Estimates, from a fitted model

# ML-estimated highest phonon frequency [cm⁻¹]; ML-estimated heat of formation [eV per atom]; ML-estimated Young modulus [GPa]
HfSn3 = 158, -0.32, 89
NaB2Ag = 1198, 0.06, 89
AgBi$_3$O$_4$ = 516, -0.99, 61
C$_2$SiTa$_3$ = 688, -0.62, 351
As$_5$ClO$_7$ = 822, -1.30, 36.0
CoMnO$_6$Sb$_2$ = 697, -1.65, 144
H$_2$PdC$_2$ = 3467, 0.13, 44.9
Ti$_{0.72}$Nb$_{0.28}$N = 584, -1.66, 444
BrH$_8$KN$_4$ = 3413, -0.36, 24.5
CeSi$_6$ = 482, -0.26, 138
Ga$_2$GeNiSe$_5$ = 309, -0.57, 56
Ag$_2$GeMnO$_4$ = 742, -1.34, 55
Fe$_{0.84}$Co$_{0.16}$S (P4/nmm, no. 129) = 383, -0.55, 80
Cs3Sb2F9 = 532, -2.71, 20.9
MgO$_3$Pr = 649, -3.27, 205
MoP$_{1.94}$As$_{0.06}$ = 514, -0.53, 304
RbCuCO3F = 1521, -1.76, 61
Br$_4$CsIn = 227, -1.44, 13.0
Cs$_{0.9}$Rb$_{0.1}$Tl$_{0.9}$Cl$_3$ = 279, -1.52, 19.0
Al$_2$F$_8$Mg = 716, -3.88, 144
O$_8$SiTa$_2$Zn = 1017, -2.89, 196
Gd$_2$Ir$_2$S$_7$ (Fd-3m, no. 227) = 384, -1.30, 128
BClO = 1597, -1.89, 19.6
HgK$_4$Sb$_2$ (R-3m, no. 166) = 223, -0.50, 16.3